None of the values below was calculated or measured; each is a machine-learned estimate of what the named method would yield. Some random noise has been added.

In the case of interstitial Ti immediately neighbouring P occupying one Al site in Al2O3 (C2/m) (remark: all defects neutral), the binding energy from ML-HSE06 is 3.9 eV.
The predicted segregation energy (negative when the best interface site is more stable than a site inside the semiconductor) for the NiGe/Si(001) interface with substitutional Bi on the Si site (remark: an idealized interface), using ML-r2SCAN, is about -1.1 eV.
Applied to one Pt atom in an interstitial position and Co at an interstitial site on neighbouring sites in monoclinic ZrO2, ML-HSE06 gives the association energy (energy released on pairing, with all species neutral) as about -0.3 eV.
If ML-HSE06 is used for SnO2 (P42/mnm) containing the Si-on-O substitution and one Cl atom in place of a host O atom as nearest neighbours (remark: all defects neutral), the resulting binding energy is -0.3 eV.
When Si at a site normally held by Sb directly beside the Na_Ga substitutional defect in GaSb (F-43m) (remark: all defects neutral) is treated with ML-HSE06, the pairwise binding energy is 0.3 eV.
At the ML-HSE06 level, the neutral complex binding energy for an extra Fe atom between lattice sites and Y at a site normally held by Ge in adjacent positions in the SiGe, ordered as zinc blende (the real alloy is random) lattice is 2.1 eV.
With the ML-r2SCAN functional, the segregation energy (energy change on moving the dopant from inside the semiconductor to its most stable interface site) for an interstitial Nb atom sitting between the ZrC film and the SiGe(001) surface (remark: an idealized interface) works out to about -1.41 eV.
The ML-HSE06 functional places the pairwise binding energy for the nearest-neighbour configuration of the C interstitial and substitutional P on the O site in wurtzite BeO (remark: all defects neutral) at 2.90 eV.
System: substitutional N on the Ge site in the interfacial region of Rh/Ge(110) (remark: an idealized interface); functional: ML-r2SCAN; interfacial segregation energy: about -1.5 eV.
Turning to Au(001) on CuAl2-type Ni2B(112) with 1.10 ML of N trapped beneath the film (remark: not checked against measurements), the ML-r2SCAN relaxed separation work (lower of the values for leaving the impurity on the film or on the substrate) amounts to 0.4 J/m2.
Here the defect-pair binding energy for the nearest-neighbour configuration of one Mo atom in place of a host La atom and the Ni-on-La substitution in La2O3 (remark: all defects neutral) is given by ML-HSE06 as about 1.14 eV.
With ML-HSE06, the cluster binding energy (isolated neutral vacancy and dopants minus the neutral cluster) for the vacancy-centred As2P2V cluster in Si is 7.1 eV.
